Estimates for ideal, clean interfaces

| Formula | Method | Remark | Work of separation [J/m²] |
|---|---|---|---|
| cubic Ba3SnO (110)/cubic HfC (100) interface | ML-predicted r²SCAN+rVV10 | - | 0.7 |
| pyrochlore-type La2Zr2O7 (110)/rhombohedral NdAlO3 (11-20) interface | ML-predicted r²SCAN+rVV10 | - | 1 |
| TaN (11-20) [P-6m2]/rhombohedral Ga2O3 (01-12) interface | ML-predicted r²SCAN+rVV10 | this method failed a lab check: work of separation | 2.4 |
| Pmn21 Te2SO7(010) on Fd-3m Ge(100) | ML-predicted r²SCAN+rVV10 | - | 0.5 |